TiNb₂O₇ (C2/c), Oᵢ center
functional: ML-r²SCAN with HSE06 band edges
remark: further charges may be stable
(0/+) defect level above the top of the valence band: 1.71 eV

RbSe₃ (P-42₁m), P_Se center
functional: ML-HSE
remark: further charges may be stable
(0/+) defect level above the top of the valence band: 0.41 eV

Pb₂YSbO₆ (C2/m), Oᵢ center
functional: ML-HSE
remark: further charges may be stable
(0/+) defect level above the top of the valence band: 0.63 eV

BaLaCuTe₃ (Pnma), Ni_Cu center
functional: ML-HSE
remark: further charges may be stable
(0/+) defect level above the top of the valence band: 0.36 eV

HfSe₂ (R-3m), Cl_Se center
functional: ML-r²SCAN+rVV10 with HSE06 band edges
remark: further charges may be stable
(0/+) defect level above the top of the valence band: 1.09 eV

LaZnPO (P4/nmm), Al_Zn center
functional: ML-r²SCAN with HSE06 band edges
remark: further charges may be stable
(0/+) defect level above the top of the valence band: 1.42 eV

Cs₄CeAc₃S₈ (R-3m), Ce_Ac center
functional: ML-r²SCAN+rVV10 with HSE06 band edges
remark: further charges may be stable
(0/+) defect level above the top of the valence band: 1.28 eV

Cd₂Si₂As₃N (C2), Si_Cd center
functional: ML-HSE
remark: further charges may be stable
(0/+) defect level above the top of the valence band: 1.01 eV

La₂Pd₃O₉ (P6₃/m), F_O center
functional: ML-r²SCAN with HSE06 band edges
remark: further charges may be stable
(0/+) defect level above the top of the valence band: 1.49 eV

Si (Fd-3m), V_Si center
functional: ML-HSE
remark: further charges may be stable
(0/+) defect level above the top of the valence band: 0.26 eV

MgSnSb₂ (I-42d), P_Sn center
functional: ML-DD-RSH-CAM
remark: further charges may be stable
(0/+) defect level above the top of the valence band: 0.90 eV

ordered In₀.₂₅Al₀.₇₅As (P-43m), Sn_In center
functional: ML-r²SCAN with HSE06 band edges
remark: further charges may be stable
(0/+) defect level above the top of the valence band: 2.04 eV

Li4WO5 (P-1), Mg on Li's site
functional: ML-HSE
remark: further charges may be stable
(0/+) defect level above the top of the valence band: 4.08 eV

In₆Se₇ (P2₁/m), N_Se center
functional: ML-HSE
remark: further charges may be stable
(0/+) defect level above the top of the valence band: 0.01 eV

MgTeO₃ (P2₁/m), F_O center
functional: ML-r²SCAN with HSE06 band edges
remark: further charges may be stable
(0/+) defect level above the top of the valence band: 2.67 eV

CdZnSe2 (I-42d), In on Cd's site
functional: ML-HSE
remark: further charges may be stable
(0/+) defect level above the top of the valence band: 1.90 eV

BaLuHO₂ (Imma), Sr_Ba center
functional: ML-r²SCAN with HSE06 band edges
remark: further charges may be stable
(0/+) defect level above the top of the valence band: 0.47 eV

Ca₂ZnN₂ (I4/mmm), Te_N center
functional: ML-r²SCAN with HSE06 band edges
remark: further charges may be stable
(0/+) defect level above the top of the valence band: 1.45 eV

Y₃Sc₂Cu₃GeSe₇ (P-1), Geᵢ center
functional: ML-HSE
remark: further charges may be stable
(0/+) defect level above the top of the valence band: 0.74 eV

BN (P6₃/mmc), S_N center
functional: ML-PBE0
remark: further charges may be stable
(0/+) defect level above the top of the valence band: 4.55 eV

ordered CdTe₀.₈₇₅Se₀.₁₂₅ (F-43m), Tm_Cd center
functional: ML-HSE
remark: further charges may be stable; 4f levels left out
(0/+) defect level above the top of the valence band: 1.40 eV

BPO₃ (Pna2₁), As_P center
functional: ML-r²SCAN with HSE06 band edges
remark: further charges may be stable
(0/+) defect level above the top of the valence band: 1.12 eV

WTe₂ (P6₃/mmc), F_Te center
functional: ML-HSE
remark: further charges may be stable
(0/+) defect level above the top of the valence band: 0.66 eV

MgAl₂O₄ (Imma), F_O center
functional: ML-HSE
remark: further charges may be stable
(0/+) defect level above the top of the valence band: 6.55 eV

KLiSnS₂ (C2/m), S_Li center
functional: ML-DD-RSH-CAM
remark: further charges may be stable
(0/+) defect level above the top of the valence band: 1.03 eV

YSc2V3O12 (Pm), interstitial Li
functional: ML-r²SCAN with HSE06 band edges
remark: further charges may be stable
(0/+) defect level above the top of the valence band: 3.40 eV

Sr₂MgN₂ (Ibam), N_Mg center
functional: ML-r²SCAN with HSE06 band edges
remark: further charges may be stable
(0/+) defect level above the top of the valence band: 1.15 eV

ordered Hg₀.₂₅Cd₀.₇₅S (P-43m), In_Cd center
functional: ML-r²SCAN+rVV10 with HSE06 band edges
remark: further charges may be stable
(0/+) defect level above the top of the valence band: 1.64 eV

ZnMg₂As₂ (P-3m1), Gd_Mg center
functional: ML-DD-RSH-CAM
remark: further charges may be stable; 4f levels left out
(0/+) defect level above the top of the valence band: 1.07 eV

Sr₃PaCuF₁₃ (Fm-3m), Sr_F center
functional: ML-r²SCAN with HSE06 band edges
remark: further charges may be stable
(0/+) defect level above the top of the valence band: 3.70 eV

Zr₂MoO₄(PO₄)₂ (Pbcn), Cl_O center
functional: ML-HSE
remark: further charges may be stable
(0/+) defect level above the top of the valence band: 3.41 eV

Ag₂ZnSiTe₄ (I-4), As_Si center
functional: ML-HSE
remark: further charges may be stable
(0/+) defect level above the top of the valence band: 0.58 eV